Q: What does ML-r2SCAN+rVV10 give for CuPd(110)/MnP-structured NiGe(011) (remark: this method failed a lab check)?
A: The work of separation is 2.9 J/m².

Task: estimate the ML-r2SCAN+rVV10 result for In(101)/Ta-ended ε-Fe2N-structured Ta$_2$N(10$\bar{1}$1) (remark: this method failed a lab check).
Answer: work of separation 3.1 J/m²

Task: estimate the ML-r2SCAN+rVV10 result for Rh(001) on W2C(101) (ζ-Fe2N structure) (remark: this method failed a lab check).
Answer: work of separation 4.9 J/m²

Q: What does ML-r2SCAN+rVV10 give for Re(0001)/wurtzite-structured ZnO(11$\bar{2}$0) (remark: this method failed a lab check)?
A: The work of separation is 1.9 J/m².